Surrogate-model predictions

Task: estimate the ML-estimated r²SCAN+rVV10 result for Pm-3m ScPt3(111) on R-3 ZnGeO3(0001) (remark: this method failed a lab check: work of separation).
Answer: work of separation 1.59 J/m^2

Q: What does ML-estimated r²SCAN+rVV10 give for the Pm-3m HoMg(100)/I4/mcm Zr2Si(101) interface?
A: The work of separation is 2.55 J/m^2.

Task: estimate the ML-estimated r²SCAN+rVV10 result for Fd-3m LuIr2(110) on R-3c AlF3(01-12) (remark: this method failed a lab check: work of separation).
Answer: work of separation 1 J/m^2

Task: estimate the ML-estimated r²SCAN+rVV10 result for Pm-3m SrTl(110) on Pnma LaRhO3(001) (remark: this method failed a lab check: work of separation).
Answer: work of separation 2.78 J/m^2

Q: What does ML-estimated r²SCAN+rVV10 give for the Pnma PdSi(011)/P4/mmm FeNi(101) interface?
A: The work of separation is 3.26 J/m^2.

Task: estimate the ML-estimated r²SCAN+rVV10 result for the Pm-3n Mo3Ge(100)/P2_1/m TaS3(10-2) interface.
Answer: work of separation 2.25 J/m^2

Q: What does ML-estimated r²SCAN+rVV10 give for the R3m Sb2TeSe2(0001)/R-3m NiBr2(0001) interface?
A: The work of separation is 0.24 J/m^2.

Task: estimate the ML-estimated r²SCAN+rVV10 result for Pm-3m Ca3PN(100) on Fm-3m RbBr(100).
Answer: work of separation 0.36 J/m^2

Q: What does ML-estimated r²SCAN+rVV10 give for Pm-3m NdB6(111) on Fm-3m TiC(100)?
A: The work of separation is 1.88 J/m^2.

Q: What does ML-estimated r²SCAN+rVV10 give for the P6_3/mmc Ti3SiC2(0001)/P6_3/mmc InSe(0001) interface (remark: this method failed a lab check: work of separation)?
A: The work of separation is 2.44 J/m^2.

Task: estimate the ML-estimated r²SCAN+rVV10 result for the Ama2 Sr2GeSe4(010)/F-43m ScNiSb(110) interface.
Answer: work of separation 1.58 J/m^2

Task: estimate the ML-estimated r²SCAN+rVV10 result for Fm-3m Rh(100) on R-3c InF3(10-14) (remark: this method failed a lab check: work of separation).
Answer: work of separation 1.34 J/m^2